ML estimates.

Compound & Space group & Method & Remark & Highest-frequency Γ mode without LO–TO splitting [cm⁻¹] \\
\hline
thulium vanadate & No. 122 & ML-DFT (r2SCAN) & without LO-TO splitting & 906 \\
YCuSiSb & I4/mmm & ML-DFT (r2SCAN) & without LO-TO splitting & 304 \\
MgSb4 & No. 92 & ML-DFT (r2SCAN) & without LO-TO splitting & 223 \\
CdSbAs & No. 33 & ML-DFT (r2SCAN) & without LO-TO splitting & 220 \\